ML estimates for real and hypothetical materials (not simulated directly):

[ML-r2SCAN+rVV10] K2PbSnI2Cl4 (P21/c, No. 14) (remark: without LO-TO splitting): maximum zone-center phonon frequency (no LO-TO splitting) = 214 1/cm
[ML-r2SCAN] MgGaAlO4 (P4122, No. 91) (remark: without LO-TO splitting): maximum zone-center phonon frequency (no LO-TO splitting) = 764 1/cm